Machine-learning estimates for known or invented materials (not first-principles results):

Within ML-HSE06 with spin–orbit coupling, the Al<sub>0.1875</sub>Ga<sub>0.8125</sub>As<sub>0.5625</sub>Sb<sub>0.4375</sub>/In<sub>0.1875</sub>Ga<sub>0.8125</sub>As<sub>0.5</sub>Sb<sub>0.5</sub> heterojunction grown on Ge(110) (remark: this method failed a lab check) is found to have a conduction band offset E<sub>c</sub>(In<sub>0.1875</sub>Ga<sub>0.8125</sub>As<sub>0.5</sub>Sb<sub>0.5</sub>) − E<sub>c</sub>(Al<sub>0.1875</sub>Ga<sub>0.8125</sub>As<sub>0.5625</sub>Sb<sub>0.4375</sub>) of -0.20 eV.
In0.3125Ga0.6875As0.125Sb0.875/InAs on GaSb(001) was studied in ML-HSE06 with spin–orbit coupling (remark: this method failed a lab check), where its conduction band offset E<sub>c</sub>(InAs) − E<sub>c</sub>(In<sub>0.3125</sub>Ga<sub>0.6875</sub>As<sub>0.125</sub>Sb<sub>0.875</sub>) equals -0.64 eV.
the InGaAs (87.5% In)/InGaP (87.5% In) heterojunction grown on AlAs<sub>0.4375</sub>Sb<sub>0.5625</sub>(001) was studied in ML-HSE06 with spin–orbit coupling (remark: this method failed a lab check), where its conduction band offset E<sub>c</sub>(In<sub>0.875</sub>Ga<sub>0.125</sub>P) − E<sub>c</sub>(In<sub>0.875</sub>Ga<sub>0.125</sub>As) equals 0.48 eV.
the ZnCdSe (43.75% Zn)/aluminum arsenide heterojunction grown on GaSb(110) was studied in ML-HSE06 with spin–orbit coupling (remark: this method failed a lab check), where its conduction band offset E<sub>c</sub>(AlAs) − E<sub>c</sub>(Zn<sub>0.4375</sub>Cd<sub>0.5625</sub>Se) equals 0.56 eV.